crystal & space group & system & method & ionisation energy [eV] \\
\hline
HgAuSeF(001) surface & P2$_1$/m & - & ML-r²SCAN+rVV10 & 6.0 \\
Cu$_2$SiSeS$_2$(150) surface & Imm2 & - & ML-r2SCAN meta-GGA & 5.2 \\
K$_2$Zr$_2$O$_5$(20$\bar{1}$) surface & C2/m & - & ML-r²SCAN+U+rVV10 & 4.7 \\
Na$_6$Mg$_{10}$Zn$_5$As$_{12}$(100) surface & P2/m & - & ML-r2SCAN meta-GGA & 3.3 \\
Sr12Be7Si14P36 & I-4 & (100) surface & ML-r2SCAN meta-GGA & 4.2 \\
Ge$_2$SiSb$_3$(20$\bar{1}$) surface & C2/m & - & ML-r²SCAN+D4 & 4.8 \\
Sr$_3$AlCd$_3$Sb$_3$H$_6$(11$\bar{2}$0) surface & P3m1 & - & ML-r²SCAN+rVV10 & 4.3 \\
Ga$_4$ZrO$_8$(110) surface & P2$_1$ & - & ML-r2SCAN meta-GGA & 7.3 \\